Rough figures, taken from calculations and perturbed at random

| compound | symmetry | system | functional | remark | result |
|---|---|---|---|---|---|
| bulk 2H-MoS2 | - | Fe on interstitial sites, q = 0, unpaired electrons: 2 | approximate HSE06 | By the program's test, r2SCAN's top is a crossing of two electronic states, and not a smooth saddle; In r2SCAN, at the highest saddle, 1.0 electrons are in levels that lie above the host's conduction edge or under 0.15 eV below it, so they may be the host's, and the defect may not hold this charge there | migration barrier (within the (0 0 1) plane) 0.36 eV |
| Hf0.5Zr0.5O2 in hafnia's polar orthorhombic form, with Hf and Zr in alternate (001) planes | - | Fe atom at an interstitial site in the 0 charge state, unpaired electrons: 2 | approximate r2SCAN | - | energy barrier for diffusion (excluding formation) (along [1 0 0]) 1.62 eV |
| SnO2 | - | F_O bound to a nearest-neighbour O vacancy in charge state +3, rutile | approximate HSE06 | The guest and the vacancy have formal charges of one sign, so they may repel, and be kept together only by the definition | diffusion barrier (in all three dimensions) 1.3 eV |
| GaSb | F-43m | interstitial H diffusion, zinc-blende, charge +1 | approximate HSE06 | - | energy barrier for diffusion (excluding formation) (in all three dimensions) 0.77 eV |
| AlN | P63mc | Cl_int, q = -1, wurtzite | approximate r2SCAN | r2SCAN's barrier changed by +0.32 eV from the smaller supercell to the larger, so it may not be converged in the cell's size | migration enthalpy (within the (0 0 1) plane) 0.97 eV |
| HfO2 | P21/c | W_int^+2, monoclinic | approximate r2SCAN | The program warned of excitonic_instability at the lowest form or on the highest hop, so an electronic state may not be the lowest; At the highest saddle the closed shell isn't the lowest electronic state; If the spin changes on the way, to 2 unpaired electrons, the barrier in r2SCAN could be as low as 2.65 eV; If the spin changes on the way, to 2 unpaired electrons, the barrier in HSE06 could be as low as 2.78 eV | energy barrier for diffusion (excluding formation) (along [1 0 1]) 3.49 eV |
| rutile GeO2 | - | Zr_Ge-V_Ge pair carrying total charge -4 | approximate r2SCAN | - | long-range migration barrier (along [1 1 0]) 3.26 eV |
| LaAlO3 | R-3c | Mo in interstitial configuration in the +2 charge state, rhombohedral, unpaired electrons: 4 | approximate r2SCAN | If the spin changes on the way, to 2 unpaired electrons, the barrier in r2SCAN could be as low as 0.89 eV; If the spin changes on the way, to 2 unpaired electrons, the barrier in HSE06 could be as low as 0.89 eV; If the spin changes on the way, to 0 unpaired electrons, the barrier in r2SCAN in the smaller cell could be as low as 1.03 eV; In r2SCAN, in the smaller cell, this record's own spin lies at only 1.24 eV at the highest saddle of the path with 0 unpaired electrons | migration energy (in all three dimensions) 2.05 eV |
| BN | F-43m | -2 state of Zr_B bound to a nearest-neighbour B vacancy, zinc-blende | approximate r2SCAN | - | migration barrier (in all three dimensions) 5.46 eV |
| zinc-blende GaP | - | vacancy-assisted N on P sites (with V_P) [+1] | approximate HSE06 | At the lowest form or the saddle a carrier is only weakly bound, and spreads over much of the supercell | kinetic barrier to long-range diffusion (in all three dimensions) 2.95 eV |
| La2O3 | P-3m1 | migration of interstitial sulfur, hexagonal, charge -2 | approximate r2SCAN | In r2SCAN a form with the displaced host atom further from the guest, or the host further rearranged, lies up to 1.2 eV below the lowest compact form; The lowest form's or the saddle's largest moves, in the smaller cell and then in HSE06, add up to over 0.8 Å, so HSE06's value is less sure | hopping barrier for long-range diffusion (within the (0 0 1) plane) 0.73 eV |
| AlAs | - | C in interstitial configuration with charge -2, zinc-blende | approximate r2SCAN | - | rate-limiting migration barrier (in all three dimensions) 1.73 eV |
| InP | - | S(P) diffusing via V(P) in the 0 charge state, zinc-blende | approximate r2SCAN | - | long-range migration barrier (in all three dimensions) 2.27 eV |
| Al2O3 | C2/m | Cr migration by the interstitial mechanism, θ-phase, charge 0, unpaired electrons: 4 | approximate r2SCAN | - | long-range migration barrier (along [0 1 0]) 0.06 eV |
| In2O3 | Ia-3 | migration of interstitial Co, bixbyite, charge +3 | approximate r2SCAN | At the highest saddle the closed shell isn't the lowest electronic state; If the spin changes on the way, to 2 unpaired electrons, the barrier in r2SCAN in the smaller cell could be as low as 1.27 eV; If the spin changes on the way, to 4 unpaired electrons, the barrier in r2SCAN could be as low as 1.04 eV; If the spin changes on the way, to 4 unpaired electrons, the barrier in HSE06 could be as low as 0.83 eV | migration enthalpy (in all three dimensions) 1.99 eV |